Estimated by a model fitted to DFT

With ML-estimated r²SCAN+rVV10, we obtain for the Cu(100)/MoP(0001) interface an interfacial work of separation of 3.97 J/m^2.
With ML-estimated r²SCAN+rVV10, we obtain for the Pd7Se2(10-1)/VB(010) interface an interfacial work of separation of 4.3 J/m^2.
With ML-estimated r²SCAN+rVV10, we obtain for the GeS(100)/MgH2(101) interface an interfacial work of separation of 0.35 J/m^2.
With ML-estimated r²SCAN+rVV10, we obtain for the Mo(110)/BAs(110) interface (remark: this method failed a lab check: work of separation) an interfacial work of separation of 3.15 J/m^2.
With ML-estimated r²SCAN+rVV10, we obtain for Cmcm ZrSi2(010) on Fd-3m Ca2Ta2O7(100) (remark: this method failed a lab check: work of separation) an interfacial work of separation of 1.61 J/m^2.
With ML-estimated r²SCAN+rVV10, we obtain for Re(0001) on a Ta2O5(111) substrate (remark: this method failed a lab check: a work of adhesion's change between two substrates) an interfacial work of separation of 1.4 J/m^2.
Calculations on the MoSi2(001)/Zr9S2(001) interface with ML-estimated r²SCAN+rVV10 yield an interfacial work of separation of 4.21 J/m^2.
Calculations on the Gd2BiO2(001)/ZrMo2(110) interface with ML-estimated r²SCAN+rVV10 yield an interfacial work of separation of 2.98 J/m^2.
With ML-estimated r²SCAN+rVV10, we obtain for the TiAl(101)/Pm(0001) interface an interfacial work of separation of 2.64 J/m^2.
Calculations on the TaRu(110)/FeSn(10-10) interface with ML-estimated r²SCAN+rVV10 yield an interfacial work of separation of 3.19 J/m^2.
With ML-estimated r²SCAN+rVV10, we obtain for the Ni2In3(10-10)/Ag2BaSnSe4(010) interface (remark: this method failed a lab check: work of separation) an interfacial work of separation of 1.17 J/m^2.
Calculations on the SrO2(001)/FeSi(100) interface with ML-estimated r²SCAN+rVV10 yield an interfacial work of separation of 3 J/m^2.
Calculations on the Sn(110)/Cs(110) interface with ML-estimated r²SCAN+rVV10 yield an interfacial work of separation of 0.85 J/m^2.
With ML-estimated r²SCAN+rVV10, we obtain for P63/mmc Mg(0001) on F-43m ZnSe(111)B (remark: this method failed a lab check: work of separation) an interfacial work of separation of 0.99 J/m^2.
With ML-estimated r²SCAN+rVV10, we obtain for the YRh2(110)/Ru7B3(11-20) interface an interfacial work of separation of 4.53 J/m^2.
Calculations on the ZrGe2(001)/OsAs2(010) interface with ML-estimated r²SCAN+rVV10 (remark: this method failed a lab check: work of separation) yield an interfacial work of separation of 1.93 J/m^2.
With ML-estimated r²SCAN+rVV10, we obtain for the Cu(110)/PtS(101) interface (remark: this method failed a lab check: work of separation) an interfacial work of separation of 2.11 J/m^2.
With ML-estimated r²SCAN+rVV10, we obtain for the YP(100)/SrCN2(01-12) interface (remark: this method failed a lab check: work of separation) an interfacial work of separation of 0.98 J/m^2.
With ML-estimated r²SCAN+rVV10, we obtain for P6/mmm HfB2(0001) on I4/mmm Sr2ZnN2(001) (remark: this method failed a lab check: work of separation) an interfacial work of separation of 2.07 J/m^2.
With ML-estimated r²SCAN+rVV10, we obtain for R-3m Ti5Al2C3(0001) on Fm-3m Li2S(110) (remark: this method failed a lab check: work of separation) an interfacial work of separation of 1.54 J/m^2.
Calculations on the tetragonal YSi2(001)/PrOI(001) interface with ML-estimated r²SCAN+rVV10 (remark: this method failed a lab check: work of separation) yield an interfacial work of separation of 0.31 J/m^2.
With ML-estimated r²SCAN+rVV10, we obtain for the InGaAs2(100) [zincblende (110)]/Ag2O(110) interface an interfacial work of separation of 1.42 J/m^2.
With ML-estimated r²SCAN+rVV10, we obtain for the ZrS(001)/W2C(101) interface an interfacial work of separation of 2.54 J/m^2.
With ML-estimated r²SCAN+rVV10, we obtain for the KMgH3(100)/SnO(001) interface an interfacial work of separation of 0.18 J/m^2.
With ML-estimated r²SCAN+rVV10, we obtain for P42/mnm TaO2(100) on I4/mmm HfH2(112) an interfacial work of separation of 1.92 J/m^2.
With ML-estimated r²SCAN+rVV10, we obtain for Fm-3m Rh(111) on Pm-3m ErMg(100) an interfacial work of separation of 4.37 J/m^2.
Calculations on I4/mmm Th2N2Te(101) on R-3m NaYS2(0001) with ML-estimated r²SCAN+rVV10 yield an interfacial work of separation of 1.34 J/m^2.
Calculations on the Pt(110)/GaF3(01-12) interface with ML-estimated r²SCAN+rVV10 (remark: this method failed a lab check: work of separation) yield an interfacial work of separation of 0.65 J/m^2.
Calculations on the NaYS2(0001)/triclinic HfZrO4(101) [baddeleyite (-101)] interface with ML-estimated r²SCAN+rVV10 yield an interfacial work of separation of 0.6 J/m^2.
With ML-estimated r²SCAN+rVV10, we obtain for the SrPd2(110)/YB2(10-11) interface an interfacial work of separation of 2.52 J/m^2.
With ML-estimated r²SCAN+rVV10, we obtain for the HfRu(110)/Ni3Si(110) interface an interfacial work of separation of 4.5 J/m^2.
Calculations on the MgH2(110)/TiO2(101) [P4_2/mnm] interface with ML-estimated r²SCAN+rVV10 yield an interfacial work of separation of 1.41 J/m^2.